Calculated results with some random noise added

crystal & system & theory & energy gain upon Ca_Hf(-2) + H_i(-1) → Ca_Hf–H_i(-3) [eV] \\
\hline
monoclinic HfO2 & nearest-neighbor pair of a H_i interstitial and calcium on the hafnium site & approximate HSE06 & -0.12 \\